Neural-network predictions for known or invented materials.

Calculations on Au3Tc on amorphous HfO2 with ML-r2SCAN (remark: a learned potential made the glass) yield a unrelaxed work of separation of 0.79 J/m².

Calculations on a TiY gate electrode on amorphous HfO2 with ML-r2SCAN (remark: a learned potential made the glass) yield a unrelaxed work of separation of 3.89 J/m².

With ML-r2SCAN, we obtain for a VIn gate electrode on amorphous HfO2 (remark: a learned potential made the glass) a unrelaxed work of separation of 0.76 J/m².

Calculations on Sb3Ir on amorphous HfO2 with ML-r2SCAN (remark: a learned potential made the glass) yield a unrelaxed work of separation of 0.29 J/m².

Calculations on crystalline Ru3Sc on amorphous Al2O3 with 4.5 O/nm² between them with ML-r2SCAN (remark: a learned potential made the glass) yield a unrelaxed work of separation of 3.07 J/m².

With ML-r2SCAN, we obtain for TaY on amorphous Al2O3 (remark: a learned potential made the glass) a unrelaxed work of separation of 3.49 J/m².

Calculations on an Y3Nb gate electrode on amorphous HfSiO4 with ML-r2SCAN (remark: a learned potential made the glass) yield a unrelaxed work of separation of 3.18 J/m².

Calculations on a GaSb gate electrode on amorphous HfSiO4 with ML-r2SCAN (remark: a learned potential made the glass) yield a unrelaxed work of separation of 0.51 J/m².

Calculations on crystalline HfCoN2 on amorphous Al2O3 with ML-r2SCAN (remark: a learned potential made the glass) yield a unrelaxed work of separation of 1.81 J/m².

Calculations on a crystalline MoWN2 gate electrode on amorphous Al2O3 with ML-r2SCAN (remark: a learned potential made the glass) yield a unrelaxed work of separation of 1.90 J/m².

Calculations on largely disordered NiTa on amorphous HfO2 with 2 O/nm² between them with ML-r2SCAN (remark: a learned potential made the glass) yield a unrelaxed work of separation of 3.51 J/m².

Calculations on an AgIr gate electrode on amorphous Al2O3, with 2 O/nm² at the interface with ML-r2SCAN (remark: a learned potential made the glass) yield a unrelaxed work of separation of 1.53 J/m².

With ML-r2SCAN, we obtain for crystalline PdRu on amorphous HfO2 with 4.5 O/nm² between them (remark: a learned potential made the glass) a unrelaxed work of separation of 1.98 J/m².

Calculations on an Ir3Ni gate electrode on amorphous Al2O3, with 7 O/nm² at the interface with ML-r2SCAN (remark: a learned potential made the glass) yield a unrelaxed work of separation of 1.54 J/m².

Calculations on a TcMo gate electrode on amorphous HfO2 with ML-r2SCAN (remark: a learned potential made the glass) yield a unrelaxed work of separation of 2.69 J/m².

With ML-r2SCAN, we obtain for La3Bi on amorphous HfO2 with 4.5 O/nm² between them (remark: a learned potential made the glass) a unrelaxed work of separation of 3.54 J/m².

With ML-r2SCAN, we obtain for a crystalline Re3TiC4 gate electrode on amorphous Al2O3 (remark: a learned potential made the glass) a unrelaxed work of separation of 1.15 J/m².

Calculations on a crystalline Cd gate electrode on amorphous ZrO2, with 4.5 O/nm² at the interface with ML-r2SCAN (remark: a learned potential made the glass) yield a unrelaxed work of separation of 3.02 J/m².

With ML-r2SCAN, we obtain for crystalline Ta3HfC4 on amorphous Al2O3 (remark: a learned potential made the glass) a unrelaxed work of separation of 1.44 J/m².

With ML-r2SCAN, we obtain for an Ag3Ti gate electrode on amorphous Al2O3 (remark: a learned potential made the glass) a unrelaxed work of separation of 1.10 J/m².

With ML-r2SCAN, we obtain for a crystalline Ni3Ir gate electrode on amorphous HfSiO4, with 2 O/nm² at the interface (remark: a learned potential made the glass) a unrelaxed work of separation of 1.09 J/m².

With ML-r2SCAN, we obtain for crystalline Nb3Au on amorphous HfO2 (remark: a learned potential made the glass) a unrelaxed work of separation of 2.92 J/m².

Calculations on IrRu on amorphous ZrO2 with 7 O/nm² between them with ML-r2SCAN (remark: a learned potential made the glass) yield a unrelaxed work of separation of 2.02 J/m².

Calculations on a MnRu gate electrode on amorphous Al2O3 with ML-r2SCAN (remark: a learned potential made the glass) yield a unrelaxed work of separation of 1.65 J/m².